Machine-learning estimates, not calculations

Q: What does ML-predicted r2SCAN give for Mn(i) in the +2 charge state in diamond?
A: The migration barrier is 1.93 eV.

Task: estimate the ML-HSE06 result for the nearest-neighbour pair of a single Si atom replacing Ga and substitutional Si on the Ga site in beta-Ga2O3 (C2/m).
Answer: binding energy for E_F pinned at the conduction band's bottom -0.3 eV

Task: estimate the ML-HSE06 result for Hf on Zn's site next to interstitial Mn in InGaZnO4 (P2/m) (an ordered alloy).
Answer: binding energy associated with Hf_Zn(+2) + Mn_i(0) → Hf_Zn–Mn_i(+2) 0.16 eV

Q: What does surrogate HSE06 give for Cu at an interstitial site adjacent to interstitial O in α-quartz SiO2 (P3221)?
A: The binding energy (positive if they attract) (Cu_i(+1) + O_i(-1) → Cu_i–O_i(0)) is 2.44 eV.

Q: What does ML-r2SCAN give for diffusing F interstitials in the -1 charge state in rutile TiO2?
A: The energy barrier for diffusion (excluding formation) is 0.36 eV.

Q: What does ML-predicted HSE06 give for Li on Al's site next to interstitial Li in wurtzite AlN?
A: The energy gain upon Li_Al(-1) + Li_i(+1) → Li_Al–Li_i(0) is 1.38 eV.

Q: What does estimated HSE06 give for a defect pair of Zr substituting for Si and a vanadium interstitial in zinc blende Si₀.₅Ge₀.₅ (F4̄3m) (ordered alloy structure)?
A: The binding energy of the complex for Zr_Si⁰ + vanadiumᵢ²⁺ → (Zr_Si–vanadiumᵢ)²⁺ (energy cost of separating the pair) is 0.35 eV.

Task: estimate the ML-predicted HSE06 result for interstitial B diffusion in LaAlO3 (R-3c) (rhombohedral, charge -1).
Answer: kinetic barrier to long-range diffusion 1.85 eV